Estimated by a model fitted to DFT

R-3c LaAlO3(10-14) on Pnma ScAlO3(001) by ML-predicted r²SCAN+rVV10 → work of separation 3.36 J/m²
Fm-3m Pb(100) on R-3m Sb(01-15) by ML-predicted r²SCAN+rVV10 → work of separation 0.6 J/m²
tetragonal Mo<sub>5</sub>Si<sub>3</sub>(101)/L10 NbIr(101) interface by ML-predicted r²SCAN+rVV10 → work of separation 4.62 J/m²
Ru(0001) in contact with RuB<sub>2</sub>(210) by ML-predicted r²SCAN+rVV10 (remark: this method has passed no lab check, and failed one on pairs that react) → work of separation 4.26 J/m²